Estimates for ideal, clean interfaces

* Pm-3m Fe<sub>4</sub>N(100)/P-3m1 Ta<sub>2</sub>C(0001) stack: ML-predicted r2SCAN+rVV10 work of separation 5.44 J/m²
* Ti(0001) on W2C(101) (ζ-Fe2N structure): ML-predicted r2SCAN+rVV10 (remark: this method has passed no lab check, and failed one on pairs that react) work of separation 5.39 J/m²
* Fm-3m Rh(100) on F-43m ZnS(100): ML-predicted r2SCAN+rVV10 (remark: this method failed a lab check: work of separation) work of separation 2.81 J/m²
* V<sub>2</sub>C(110) (ζ-Fe2N structure)/W(110) interface: ML-predicted r2SCAN+rVV10 (remark: this method has passed no lab check, and failed one on pairs that react) work of separation 4.79 J/m²
* Pmmn Cu<sub>3</sub>Sn(100)/Pm-3m HoRh(111) stack: ML-predicted r2SCAN+rVV10 work of separation 2.84 J/m²
* F-43m ZnS(111)B/R-3m RbLaO<sub>2</sub>(0001) stack: ML-predicted r2SCAN+rVV10 work of separation 0.41 J/m²
* La(111) on VC(110) (rock salt structure): ML-predicted r2SCAN+rVV10 (remark: this method has passed no lab check, and failed one on pairs that react) work of separation 3.84 J/m²
* Fm-3m TaC(100)/F-43m GaSb(100) stack: ML-predicted r2SCAN+rVV10 (remark: this method failed a lab check: work of separation) work of separation 1.27 J/m²